A fitted model's guesses for known or invented materials.

Within ML-DFT-HSE06, Pt2Be [P-3m1] is found to have an estimated bandgap energy of 0.00 eV.
LaPt2 on top of diamond (001) was studied in ML-DFT-r2SCAN, where its specific interfacial energy equals 4.33 J/m².
Within ML-DFT-r2SCAN, ScRh3 on top of GaSb (001) is found to have a specific interfacial energy of -0.05 J/m².
PdZn on top of AlGaSb2 (001) was studied in ML-DFT-r2SCAN, where its specific interfacial energy equals 0.49 J/m².